| Crystal | Functional | Valence offset (film less substrate) [eV] |
|---|---|---|
| Bi2O2Se(103)/monoclinic Ga2O3(100) junction | ML-r2SCAN+rVV10 with HSE06 band edges | 2.26 |
| Ca3WO6(010)/KNbO3(010) junction | ML-r2SCAN+rVV10 with HSE06 band edges | -0.26 |
| P-3m1 Hf2N2S(0001) on P63mc ZnO(10-10) | ML-r2SCAN+rVV10 with HSE06 band edges | 1.55 |
| LiBr(110)/CrGeTe3(0001) junction | ML-r2SCAN+rVV10 with HSE06 band edges | -2.03 |
| WO3(001)/BaGeF6(01-12) junction, fit 2 | ML-r2SCAN+rVV10 with HSE06 band edges | 1.99 |
| F-43m BN(100) on F-43m AlP(110) | ML-r2SCAN+rVV10 with HSE06 band edges | -1.01 |
| Lu2WO6(001)/TaRuSb(110) junction | ML-r2SCAN+rVV10 with HSE06 band edges | -3.67 |
| PtP2(100)/SnSe2(0001) junction | ML-r2SCAN+rVV10 with HSE06 band edges | 0.22 |
| RbCl(110)/HgI2(001) junction | ML-r2SCAN+rVV10 with HSE06 band edges | -1.02 |
| cubic PbTiO3(100)/FeGaO3(100) (Pnma) junction | ML-r2SCAN+rVV10 with HSE06 band edges | 0.68 |
| ZnCl2(010)/BaSnO3(100) junction, fit 2 | ML-r2SCAN+rVV10 with HSE06 band edges | -0.46 |
| Sr3V2O8(01-15)/BaTiSi3O9(0001) junction | ML-r2SCAN+rVV10 with HSE06 band edges | -0.19 |